Estimated by a model fitted to DFT

When hexagonal Hf$_5$Ge$_3$ (10-10) deposited on orthorhombic ZrGe$_2$ (010) is calculated with ML-predicted r2SCAN+rVV10, the work of separation W$_{sep}$ is 4.23 J m⁻².

When cubic TiIr$_3$ (110) deposited on tetragonal MoSi$_2$ (001) is calculated with ML-predicted r2SCAN+rVV10, the work of separation W$_{sep}$ is 5.29 J m⁻².

We ran ML-predicted r2SCAN+rVV10 on P63/mmc Ru(10-10) on Fd-3m LaNi2(111) and found that its work of separation W$_{sep}$ is 4 J m⁻².

When trigonal Te (10-10) deposited on cubic LuNiSb (100) is calculated with ML-predicted r2SCAN+rVV10, the work of separation W$_{sep}$ is 1.5 J m⁻².

We ran ML-predicted r2SCAN+rVV10 on orthorhombic MoP$_2$ (010) deposited on monoclinic Nb$_2$Se (100) and found that its work of separation W$_{sep}$ is 1.5 J m⁻².

When cubic YZn (100) deposited on cubic Ir (110) is calculated with ML-predicted r2SCAN+rVV10, the work of separation W$_{sep}$ is 4.85 J m⁻².

We ran ML-predicted r2SCAN+rVV10 on cubic Ca (111) deposited on tetragonal TaP (101) and found that its work of separation W$_{sep}$ is 2.89 J m⁻².

We ran ML-predicted r2SCAN+rVV10 on tetragonal Pd$_4$Se (100) deposited on cubic YMg (110) and found that its work of separation W$_{sep}$ is 4.1 J m⁻².

When B2 LiTl (110) deposited on ζ-Fe2N-type W$_2$C (111) is calculated with ML-predicted r2SCAN+rVV10, the work of separation W$_{sep}$ is 2.44 J m⁻².

When monoclinic Cu$_6$Sn$_5$ (001) deposited on cubic TbHg (100) is calculated with ML-predicted r2SCAN+rVV10, the work of separation W$_{sep}$ is 2.71 J m⁻².

When orthorhombic ScGe (001) deposited on cubic LaZn (110) is calculated with ML-predicted r2SCAN+rVV10, the work of separation W$_{sep}$ is 1.9 J m⁻².

We ran ML-predicted r2SCAN+rVV10 on rhombohedral NaHF$_2$ (11-20) deposited on cubic ZnS (110) and found that its work of separation W$_{sep}$ is 0.59 J m⁻².